Surrogate-model predictions

Crystal  Functional  Remark  Work of separation [J/m²]
monoclinic Nb6C5 (11-1)/orthorhombic CuTe (001) stack  surrogate r2SCAN+rVV10  -  1.58
hexagonal LaGa2 (10-12)/rhombohedral Ni3Se2 (10-11) stack  surrogate r2SCAN+rVV10  -  2.45
R-3c Zr3O(0001) on Im-3m Na(111)  surrogate r2SCAN+rVV10  -  1.32
rhombohedral ScCl3 (0001)/cubic ScPdSb (110) stack  surrogate r2SCAN+rVV10  -  0.3
hexagonal ZrB2 (10-11)/cubic CaTe (100) stack  surrogate r2SCAN+rVV10  this method failed a lab check: work of separation  1.31
orthorhombic YSi (010)/cubic LaNi2 (111) stack  surrogate r2SCAN+rVV10  -  1.99
Fm-3m LaSb(100) on Fm-3m Pt(110)  surrogate r2SCAN+rVV10  -  3.07
tetragonal CoPt (001)/orthorhombic K2SO4 (001) stack  surrogate r2SCAN+rVV10  this method failed a lab check: work of separation  0.16
tetragonal V3B2 (201)/TaN (10-11) [P-6m2] stack  surrogate r2SCAN+rVV10  -  4.34
Pm-3m HfRu(110) on I4mm BaSrTi2O6(100) [perovskite (110)]  surrogate r2SCAN+rVV10  this method failed a lab check: work of separation  2.39
P-6m2 MoC(10-10) on R-3m Bi3Se4(0001)  surrogate r2SCAN+rVV10  -  0.92
hexagonal Hf (0001)/rhombohedral CsGeI3 (11-20) stack  surrogate r2SCAN+rVV10  this method failed a lab check: work of separation  1.82
tetragonal NbP (103)/monoclinic As2Te3 (001) stack  surrogate r2SCAN+rVV10  this method failed a lab check: work of separation  0.81
I4/m Zr5Te4(110) on C2/m As2Te3(001)  surrogate r2SCAN+rVV10  this method failed a lab check: work of separation  0.72
cubic VIr3 (100)/trigonal Ta2N (0001) stack  surrogate r2SCAN+rVV10  -  6.96
rhombohedral Sb (0001)/tetragonal TiAl3 (001) stack  surrogate r2SCAN+rVV10  -  1.7
cubic CoAl (100)/tetragonal ThCl4 (101) stack  surrogate r2SCAN+rVV10  this method failed a lab check: work of separation  1.56
hexagonal Zr2InN (0001)/SiO2 (100) [P41212] stack  surrogate r2SCAN+rVV10  this method failed a lab check: work of separation  3.04
rhombohedral PtTe (0001)/cubic KMgF3 (100) stack  surrogate r2SCAN+rVV10  this method failed a lab check: work of separation  0.25
I4/mmm TiAl3(101) on P63mc AlN(10-10)  surrogate r2SCAN+rVV10  this method failed a lab check: work of separation  2.18
orthorhombic Ag3Sn (001)/hexagonal Zr (10-10) stack  surrogate r2SCAN+rVV10  -  2.67
orthorhombic YSi (010)/hexagonal WC (10-10) stack  surrogate r2SCAN+rVV10  -  2.95
P6/mmm YB2(10-10) on I4/mmm MoSi2(001)  surrogate r2SCAN+rVV10  -  4.24
orthorhombic Cu2SnTe3 (010)/cubic SrCl2 (111) stack  surrogate r2SCAN+rVV10  this method failed a lab check: work of separation  0.22
Fm-3m Ir(111) on C2/m Ni3Sn4(001)  surrogate r2SCAN+rVV10  -  3.55
cubic BaTe (100)/monoclinic Zn3Mo2O9 (101) stack  surrogate r2SCAN+rVV10  -  0.64
orthorhombic Y4C5 (100)/orthorhombic CaH2 (001) stack  surrogate r2SCAN+rVV10  this method failed a lab check: work of separation  1.35
P6/mmm LaGa2(0001) on Cmcm V2B3(111)  surrogate r2SCAN+rVV10  -  2.74
monoclinic MoO2 (10-1)/cubic Au (111) stack  surrogate r2SCAN+rVV10  -  0.64
tetragonal Gd2BiO2 (103)/tetragonal HfSiO4 (110) stack  surrogate r2SCAN+rVV10  this method failed a lab check: work of separation  1.03
P4/nmm SnO(001) on I4/mmm Sr4As2O(001)  surrogate r2SCAN+rVV10  -  0.35
cubic GdSb (100)/trigonal IrGe4 (10-11) stack  surrogate r2SCAN+rVV10  -  1.55